The room-temperature ML-estimated formation enthalpy of Hf5Ge4 comes to -0.76 eV/atom.

The room-temperature ML-estimated formation enthalpy of W2C3 comes to -0.16 eV/atom.

The room-temperature ML-estimated formation enthalpy of Tb2Se3 comes to -1.87 eV/atom.

The room-temperature ML-estimated formation enthalpy of FeY2La3O9 comes to -3.47 eV/atom.

The room-temperature ML-estimated formation enthalpy of Li2Cu comes to 0.09 eV/atom.

The room-temperature ML-estimated formation enthalpy of Bi4SnO7 comes to -1.37 eV/atom.

The room-temperature ML-estimated formation enthalpy of Al2V comes to -0.28 eV/atom.

The room-temperature ML-estimated formation enthalpy of Al3W comes to -0.20 eV/atom.

The room-temperature ML-estimated formation enthalpy of NiLi comes to -0.10 eV/atom.

The room-temperature ML-estimated formation enthalpy of Cu2Ti2Pr2Ca2O11 (P4/mmm, tetragonal) comes to -2.98 eV/atom.

The room-temperature ML-estimated formation enthalpy of Si4As3 comes to -0.07 eV/atom.

The room-temperature ML-estimated formation enthalpy of P2O comes to -0.74 eV/atom.